Machine-learning estimates, not calculations

I4/mmm tungsten disilicide (001)/Im3̄m tungsten(111) interface by ML-r2SCAN+rVV10 -> ideal work of separation 4.75 J m-2
P6₃/mmc Ta₃AlC₂(0001)/P4/mmm CoPt(100) interface by ML-r2SCAN+rVV10 -> ideal work of separation 5.81 J m-2
R3m nickel(II) sulfide (112̄0)/Fd3̄m carbon(111) interface by ML-r2SCAN+rVV10 (remark: this method failed a lab check: work of separation) -> ideal work of separation 3.03 J m-2
P4₁2₁2 tellurium dioxide (100)/P6₃/mmc SrAgP(101̄0) interface by ML-r2SCAN+rVV10 -> ideal work of separation 0.84 J m-2
P3₁21 IrGe₄(0001)/P3̄m1 platinum diselenide (0001) interface by ML-r2SCAN+rVV10 -> ideal work of separation 0.96 J m-2
P3̄m1 zirconium ditelluride (0001)/I4/mmm TaNi₂(110) interface by ML-r2SCAN+rVV10 -> ideal work of separation 1.57 J m-2
Fm-3m Ag(111) on R-3 ZnTiO3(0001) by ML-r2SCAN+rVV10 (remark: this method failed a lab check: work of separation) -> ideal work of separation 1.1 J m-2
Pm3̄m LuPd(110)/Pnma Ca₃AsN(100) interface by ML-r2SCAN+rVV10 (remark: this method failed a lab check: work of separation) -> ideal work of separation 1.3 J m-2